ML estimates for known or invented materials (not first-principles results):

Calculations on the MgAu/Si (111) metal-semiconductor junction with ML-r2SCAN yield an interface energy of 0.81 J/m².
With ML-r2SCAN, we obtain for the AuCu/InAlAs2 (110) metal-semiconductor junction an interface energy of 0.67 J/m².
Calculations on the AuSn/AlN (10-10) metal-semiconductor junction with ML-r2SCAN yield an interface energy of 1.89 J/m².
Calculations on La3S4 on 4H-SiC(0001) with ML-r2SCAN yield an interface energy of 2.07 J/m².
With ML-r2SCAN, we obtain for the Pt2Te3/β-Ga2O3 (001) metal-semiconductor junction an interface energy of 1.54 J/m².
Calculations on ScCo on AlP(110) with ML-r2SCAN yield an interface energy of 0.11 J/m².
With ML-r2SCAN, we obtain for the Cu2As/ZnO (10-10) metal-semiconductor junction an interface energy of 0.89 J/m².
Calculations on the Ir2P/GaSb (001) metal-semiconductor junction with ML-r2SCAN yield an interface energy of 0.68 J/m².